Predictions of a model fitted to DFT for real and hypothetical materials (not first-principles results):

When GaAs0.625Sb0.375/In0.1875Al0.4375Ga0.375P on AlP0.9375Sb0.0625(001) is calculated with ML-HSE06 with spin–orbit coupling (remark: this method failed a lab check), the ΔEv (GaAs0.625Sb0.375 relative to In0.1875Al0.4375Ga0.375P) is 1.43 eV. When GaAs/Zn0.75Mg0.25S0.5Se0.3125Te0.1875, strained to GaSb (001) is calculated with ML-HSE06 with spin–orbit coupling (remark: this method failed a lab check), the ΔEv (GaAs relative to Zn0.75Mg0.25S0.5Se0.3125Te0.1875) is 0.88 eV.